# Approximate values from a learned model for materials that may not exist (not simulated directly)

formula & space group & theory & elastic tensor component C$_{44}$ [GPa] \\
\hline
orthorhombic Sr$_{3}$GeP & Cmcm, no. 63 & ML-DFT-r2SCAN & 18 \\
rhombohedral Y$_{2}$Sn$_{3}$Te$_{6}$ & R$\bar{3}$m, no. 166 & ML-r2SCAN+rVV10 & 24 \\
monoclinic Ti$_{3}$Sn$_{2}$Sb$_{2}$ & C2/m, no. 12 & ML-r2SCAN+rVV10 & 61 \\
monoclinic Cr$_{2}$NiGeO$_{8}$ & C2/m, no. 12 & ML-r2SCAN+U & 111 \\
Ni$_2$NdSb$_2$ & I4/mmm & ML-DFT-r2SCAN & 45 \\
TiSO4 & I41md & ML-r2SCAN+U and HSE06 & 50 \\
monoclinic NbMo$_{2}$O$_{6}$ & Pc, no. 7 & ML-r2SCAN+U & 102 \\
La2In3SnTe6 & C2/m & ML-r2SCAN+rVV10 & 23 \\